At the ML-r2SCAN meta-GGA level, Au1 Ba2 Hf2 Hg3 Pd2 (space group C2/c) shows a reflectance (650 nm) of 52 %. According to ML-r2SCAN+rVV10 shifted to the HSE06 gap, Ac1 Cs2 Pu1 Se4 (space group P2/m) has an onset of direct absorption at 10 per μm of 3.6 eV. At the ML-r2SCAN+U+rVV10 level, Ca1 Cl6 Ti1 (space group R-3) shows a predicted gap slope with log volume of 0.4 eV. At the ML-r2SCAN+rVV10 level, Ge1 Na1 S1 (space group P-3m1) shows a volume of 24 Å³ per atom. According to ML-HSE06 hybrid DFT, Au1 La1 O1 Se1 (space group Cmme) has a predicted least direct gap with spin-orbit coupling of 1.5 eV. At the ML-r2SCAN+U level, Al2 Cr1 O9 Y3 (space group P-3m1) shows an elastic constant (C33) of 397 GPa. According to ML-r2SCAN with HSE06 band edges, a missing sodium atom ($\mathrm{v_{Na}}$) in Mn1 Na2 P1 S4 (space group I-4) (remark: further charges may be stable) has a transition level below conduction band (0/-1) of 2.3 eV. According to ML-r2SCAN meta-GGA, copper monofluoride (space group Cm) has a hole polaron binding of 109 meV. At the ML-r2SCAN meta-GGA level, Ba3Pt4In7 (space group C2/m) shows a zero point energy of 17 meV/atom. At the ML-r2SCAN meta-GGA level, ordered SrSe$_{0.2}$S$_{0.8}$ (space group C2/m) (absolute temperature 300 K) shows a lattice thermal conductivity in 100 nm grains of 4.3 W/(m K). At the ML-r2SCAN+rVV10 level, CuAu(101) on LiYF4(112) (scheelite structure) shows a spacing of 2.2 Å. According to ML-r2SCAN+rVV10, Co1 Pt3 V2 (space group Cmmm) has a permittivity at 633 nm (ε1) of 5. According to ML-r2SCAN+rVV10, P-3m1 PtSe2(0001) on I-4 Cu2ZnSnS4(100) has a shortest distance across of 2.8 Å. At the ML-r2SCAN meta-GGA level, Mn1 Y2 Zn6 (space group Fm-3m) shows a spin polarisation of current of 15 %. At the ML-r2SCAN meta-GGA level, In1 La1 Pd2 Si1 Sn2 Y2 (space group P1) shows an elastic constant (C13) of 55 GPa. According to ML-r2SCAN meta-GGA, Al8 Mn5 (space group I-43m) has a unscreened plasma energy of free electrons of 1.8 eV.